A fitted model's guesses for real and hypothetical materials (not calculations):

formula; symmetry; functional; result
ScZr₂InC; #123; ML-r2SCAN+rVV10; cell volume per atom 18.9 Å^3/atom
SrLa₆Mg₅Fe₂Ni; #12; ML-r2SCAN meta-GGA; longitudinal speed of sound 3.42 km/s
Ba2Pd3Zn5; Ibam; ML-r2SCAN meta-GGA; theoretical density 7.17 g/cc
Pt₅Hg₄Ti₄; #166; ML-r2SCAN meta-GGA; magnetization M 0.000 μB per atom